Crystal & Space group & Functional & Wavelength (dip in reflectance) [nm] \\
\hline
BaCu3Ga5 & #63 & ML-r²SCAN & 565 \\
Y3Mg9Sc16Zn4 & P4/mmm & ML-r²SCAN & 457 \\
Ca3Ge & #166 & ML-r²SCAN & 519 \\
YZrTaN3 & P21/m & ML-r²SCAN & 524 \\
ErTaAlGa3Cu2 & #25 & ML-r²SCAN & 518 \\
Sr3Zn3Ga2 & Cmcm & ML-r²SCAN & 447 \\
Al3In4Ni4 & #161 & ML-r²SCAN & 503 \\
BeNi4Cu & C2/m & ML-r²SCAN & 445 \\
YRu2RhB & #123 & ML-r²SCAN & 630 \\
ZrAuAl & #187 & ML-r²SCAN & 483 \\
HfZrTi4 & F-43m & ML-r²SCAN & 583 \\
ordered BaGa0.75In0.25 & #25 & ML-r²SCAN & 550 \\
Ta4AlN2P & #187 & ML-r²SCAN & 555 \\
Ni2SnS3 & #164 & ML-r²SCAN & 515 \\
WAg3 & #194 & ML-r²SCAN & 485 \\
Ni2GeN2 & #139 & ML-r²SCAN & 476 \\
Sc4Pt5N & #123 & ML-r²SCAN & 413 \\
Ga12Ni18RuPt2 & #12 & ML-r²SCAN & 426 \\
Mn3Al4CoBi2Rh14 & #8 & ML-r²SCAN & 524 \\
Ga8IrPdAu & C2/m & ML-r²SCAN & 507 \\
Y3AgZn2 & #123 & ML-r²SCAN & 427 \\
Sc5Pd4Mg & #123 & ML-r²SCAN & 410 \\
AcC & #225 & ML-r²SCAN & 459 \\
MgNbSbCu & #166 & ML-r²SCAN & 499 \\